Formula	Space group	Method	Density [g/cm³]
Pd2In6Ga2As7Te3	C2	ML-r2SCAN	5.90
Na16Hg3As8	R3m	ML-r²SCAN+rVV10	4.03